Estimates, from a fitted model

# ML-estimated Knoop hardness [GPa]; ML-estimated room-temperature thermal conductivity [W/(m K)]; ML-estimated mean atomic volume [Å³/atom]; ML-estimated bulk modulus B [GPa]; ML-estimated formation enthalpy [eV/atom]
BiGa3AlS7 3.01 1.04 22.8 37.9 -0.90
YbZn2Bi2 1.70 1.92 27.3 46.0 -0.41
Be3B2 18.6 73 8.05 157 -0.07
Ag5Se3 0.384 0.302 21.0 62 -0.12
GaNb0.01Ta0.99O4 12.0 3.98 10.69 223 -2.75
Ti2OS 5.9 7.3 12.67 160 -2.07
SrFe2 3.26 9.4 20.0 60 0.17
Yb3Ag0.3Si4.7 6.2 8.6 19.45 88 -0.62
In2BaSiS6 3.54 0.77 24.3 38.5 -1.19
B66Er0.75Nd0.25 31.2 56 7.75 199 -0.14
SmFe2Si2 (space group I4/mmm) 7.0 12.4 15.72 121 -0.59